Os(0001)/NaF(001) (rock salt type); ML-r2SCAN+rVV10 with HSE06 band edges; electron injection barrier 4.84 eV
Os(0001)/K-terminated KMgF3(001) (cubic perovskite type); ML-r2SCAN+rVV10 with HSE06 band edges; electron injection barrier 6.05 eV
Ir(111) on V2O5(001) (shcherbinaite structure); ML-r2SCAN+rVV10 with HSE06 band edges; electron injection barrier 0.47 eV
Cd(0001)/Sr-terminated SrZrO3(101) (orthorhombic perovskite type); ML-r2SCAN+rVV10 with HSE06 band edges; electron injection barrier 2.08 eV
TiAl(101)/Ta2O5(100) (B-type pentoxide type); ML-r2SCAN+rVV10 with HSE06 band edges; electron injection barrier 0.71 eV
CuZn(110) on MgSiN2(100) (β-NaFeO2 structure); ML-r2SCAN+rVV10 with HSE06 band edges; electron injection barrier 3.28 eV
Au(001) on NaF(110) (rock salt structure); ML-r2SCAN+rVV10 with HSE06 band edges; electron injection barrier 4.48 eV
Cu(111)/Ti-terminated CaTiO3(010) (orthorhombic perovskite type); ML-r2SCAN+rVV10 with HSE06 band edges; electron injection barrier 0.42 eV
Os(0001) on AlN(11−20) (wurtzite structure); ML-r2SCAN+rVV10 with HSE06 band edges; electron injection barrier 3.16 eV
RuAl(110) on BaO(001) (rock salt structure); ML-r2SCAN+rVV10 with HSE06 band edges; electron injection barrier 1.17 eV
Pd(111)/KCl(110) (rock salt type); ML-r2SCAN+rVV10 with HSE06 band edges; electron injection barrier 3.06 eV
Sb(0001)/Li3PO4(010) (lithiophosphate type); ML-r2SCAN+rVV10 with HSE06 band edges; electron injection barrier 5.03 eV
Cr(110)/MgO(110) (rock salt type); ML-r2SCAN+rVV10 with HSE06 band edges; electron injection barrier 2.53 eV
In(101)/LiCl(001) (rock salt type); ML-r2SCAN+rVV10 with HSE06 band edges; electron injection barrier 3.65 eV
W(110)/SrO(001) (rock salt type); ML-r2SCAN+rVV10 with HSE06 band edges; electron injection barrier 1.49 eV
Mo(110)/LiTaO3(11−20) (lithium niobate type); ML-r2SCAN+rVV10 with HSE06 band edges; electron injection barrier 1.18 eV
Pb(111)/ZnGa2O4(001) (spinel type); ML-r2SCAN+rVV10 with HSE06 band edges; electron injection barrier 0.74 eV
Zn(0001)/BaO(001) (rock salt type); ML-r2SCAN+rVV10 with HSE06 band edges; electron injection barrier 1.25 eV
Nb(110)/BeO(11−20) (wurtzite type); ML-r2SCAN+rVV10 with HSE06 band edges; electron injection barrier 4.72 eV
Pd(001)/YVO4(100) (zircon type); ML-r2SCAN+rVV10 with HSE06 band edges; electron injection barrier 0.75 eV
Pd(001)/SrSnO3(001) (orthorhombic perovskite type); ML-r2SCAN+rVV10 with HSE06 band edges; electron injection barrier 0.80 eV
Os(0001)/LiTaO3(11−20) (lithium niobate type); ML-r2SCAN+rVV10 with HSE06 band edges; electron injection barrier 1.81 eV
Sn(100)/LaScO3(010) (orthorhombic perovskite type); ML-r2SCAN+rVV10 with HSE06 band edges; electron injection barrier 2.76 eV
Au(111)/NaF(110) (rock salt type); ML-r2SCAN+rVV10 with HSE06 band edges; electron injection barrier 4.63 eV
Al(001) on Sc2Si2O7(111) (thortveitite structure); ML-r2SCAN+rVV10 with HSE06 band edges; electron injection barrier 1.60 eV
CuZn(110)/Zr-terminated SrZrO3(101) (orthorhombic perovskite type); ML-r2SCAN+rVV10 with HSE06 band edges; electron injection barrier 2.10 eV
Nb(110)/SrF2(111) (fluorite type); ML-r2SCAN+rVV10 with HSE06 band edges; electron injection barrier 2.46 eV
Fe(110)/BaO-terminated BaZrO3(001) (cubic perovskite type); ML-r2SCAN+rVV10 with HSE06 band edges; electron injection barrier 1.06 eV
TiAl(101)/PbWO4(101) (scheelite type); ML-r2SCAN+rVV10 with HSE06 band edges; electron injection barrier 1.24 eV
Cd(0001)/SrO(001) (rock salt type); ML-r2SCAN+rVV10 with HSE06 band edges; electron injection barrier 2.29 eV
Os(0001)/CaO(110) (rock salt type); ML-r2SCAN+rVV10 with HSE06 band edges; electron injection barrier 2.27 eV
Al3Sc(111)/MgGa2O4(001) (spinel type); ML-r2SCAN+rVV10 with HSE06 band edges; electron injection barrier 0.85 eV